Throughout this document, values are a machine-learned model's estimates of what the named functional would produce, not calculations or measurements. Some random noise has been added.

In ML-DFT (r2SCAN), the segregation energy (energy change on moving the dopant from inside the semiconductor to its most stable interface site) associated with the amorphous Y₂O₃/Si(001) heterointerface hosting an interstitial platinum atom (remark: an idealized interface; a learned potential made the glass) is about -0.67 eV.
With ML-DFT (r2SCAN), the dopant segregation energy for a substitutional arsenic atom at the interface that Si(110) forms with Os (remark: an idealized interface) is -0.6 eV.
Note that the ML-DFT (r2SCAN) work of separation (relaxed separated slabs minus the joined interface, per unit area, with the impurity on its preferred side) for andalusite-structured Al₂SiO₅(001) coated with Ru(0001), with 11.4 atoms/nm² of hydrogen at the boundary (remark: not checked against measurements) is 0.52 J/m².
Method: ML-hybrid DFT (HSE06); property: pairing energy for neutral defects (positive means attraction); structure: a vacant Si site paired with S at the O position in hafnon (HfSiO4); value: 6.9 eV.
The relaxed interfacial work of separation obtained with ML-DFT (r2SCAN) for the Cu(111)/aluminium diboride-structured MgB₂(10-11) boundary decorated with 7.4 atoms/nm² of boron (remark: not checked against measurements) is 2.22 J/m².
In ML-hybrid DFT (HSE06), the binding energy for neutral defects (positive if bound) associated with the (Wᵢ–As_{F}) defect complex in calcium fluoride (Fm3̄m, No. 225) is 5.62 eV.
The entry for an overlayer of Au(001) on rutile-structured IrO₂(100) with 5.9e14 carbon atoms per square centimetre at the buried interface (remark: not checked against measurements) records the ML-DFT (r2SCAN) relaxed work of separation (impurity left on the energetically preferred surface) as 1.01 J/m².
The ML-hybrid DFT (HSE06) interstitial detachment energy (cost of moving the added interstitial far from the cluster, all species neutral) for a vacancy whose nearest neighbours include three Al in diamond cubic Si (Fd-3m) after capturing an interstitial vanadium atom is 2.10 eV.
Evaluating the Eb (positive means attraction) for neutral pair from neutral constituents for a substitutional S atom paired with an interstitial O atom (S_Si–O_i) in diamond cubic Si with ML-hybrid DFT (HSE06) gives 0.78 eV.
ML-hybrid DFT (HSE06) predicts the binding energy (positive if they attract) (between neutral defects) for the Mg–Bi complex (Mg(Ga)–Bi(N)) in wurtzite GaN (P63mc) to be 1.1 eV.
The E_b for neutral pair from neutral constituents (energy released on pairing) obtained with ML-hybrid DFT (HSE06) for interstitial Na next to interstitial Zn in 2H-WSe2 (P63/mmc) is about 1.0 eV.
Using ML-hybrid DFT (HSE06), we find that the binding energy of the complex (neutral defects, positive means attraction) for the (Ti<sub>Ge</sub> + Cu<sub>Ge</sub>) complex in tetragonal GeO<sub>2</sub> is about 0.51 eV.
If you need the complex binding energy (neutral defects, energy released on pairing) for the (Na_{i} + Nb_{i}) complex in bixbyite In2O3 (#206), ML-hybrid DFT (HSE06) gives -0.7 eV.
As for the defect in elemental silicon-I made by adding the sodium interstitial to the vacancy-centred Sb4V cluster (remark: all defects neutral), the stepwise interstitial binding energy with ML-hybrid DFT (HSE06) comes out at 1.22 eV.
